Surrogate-model predictions:

[ML-DFT (r2SCAN)] rhombohedral CaCAg2 in R-3m, rhombohedral: interband contribution to ε2 at 1.5 eV = 13
[ML-DFT (r2SCAN)] trigonal Ba3Ca2Mg3InGe6Rh8 in P-3m1, trigonal: interband contribution to ε2 at 1.5 eV = 18
[ML-DFT (r2SCAN)] orthorhombic PbZn5Pr2 in Cmcm, orthorhombic: interband contribution to ε2 at 1.5 eV = 24
[ML-DFT (r2SCAN)] tetragonal GaNi2AuBa in I4mm, tetragonal: interband contribution to ε2 at 1.5 eV = 22
[ML-DFT (r2SCAN)] trigonal AuRu2CaN in P3m1, trigonal: interband contribution to ε2 at 1.5 eV = 23
[ML-DFT (r2SCAN)] tetragonal ZnZr5Ni4 in P4/mmm, tetragonal: interband contribution to ε2 at 1.5 eV = 21
[ML-DFT (r2SCAN)] orthorhombic Ga4LaCa in Immm, orthorhombic: interband contribution to ε2 at 1.5 eV = 20
[ML-DFT (r2SCAN)] hexagonal La12PuB2Pt3Rh12 in P6/mmm, hexagonal: interband contribution to ε2 at 1.5 eV = 27